crystal & space group & theory & conduction-band effective mass [m_0] \\
\hline
CdRbK2CsSb2 & C2/c & ML-r²SCAN+rVV10 & 0.235 \\
PbSeHI & P6_3mc & ML-r²SCAN+rVV10 & 0.37 \\
C29H32N4S4 & I-4 & ML-r²SCAN+rVV10 & 7.2 \\
AgRuC4N4 & P2/c & ML-DFT-r2SCAN & 6.7 \\
SrCsAsS4 & P2_1/m & ML-r²SCAN+rVV10 & 0.84 \\
B3P2HBrNCl4 & C2/m & ML-r²SCAN+rVV10 & 1.80 \\
MgSrOS & Pnma & ML-DFT-r2SCAN & 0.36 \\
Os2CoF12 & P-1 & ML-r²SCAN+U & 24.5 \\
SnSr4Te5 & I4 & ML-r²SCAN+rVV10 & 0.33 \\
KAs4P8ClO23 & P-6m2 & ML-r²SCAN+rVV10 & 2.70 \\
Ni7Zn6Ti11O39 & P2/c & ML-r²SCAN+U & 5.8 \\
CuAsO2 & P1 & ML-r²SCAN+U & 1.37 \\
PdNbMgYF12 & P-1 & ML-DFT-r2SCAN & 30 \\
HfBiLaO6 & P312 & ML-r²SCAN+rVV10 & 0.68 \\
BiGaNi2Nb2 & Imm2 & ML-DFT-r2SCAN & 0.61 \\
Ag4Np9Pu3K16O48 & P-1 & ML-DFT-r2SCAN & 19.9 \\